formula	functional	remark	result
AlGaAs (Al fraction 0.125)–GaAsSb (Sb fraction 0.9375) heterointerface, coherently strained to (001)-oriented GaAs	ML-HSE06+SOC	this method failed a lab check	conduction band step from Al0.125Ga0.875As to GaAs0.0625Sb0.9375 0.11 eV
InAs/In0.0625Ga0.9375Sb on AlSb(110)	ML-HSE06+SOC	this method failed a lab check	conduction band step from InAs to In0.0625Ga0.9375Sb 0.84 eV